# Learned estimates of DFT results for materials that may not exist (not first-principles results)

- NiTe$_2$–monolayer GaTe interface: ML-r²SCAN+rVV10 unrelaxed separation energy per unit area 0.25 J m⁻²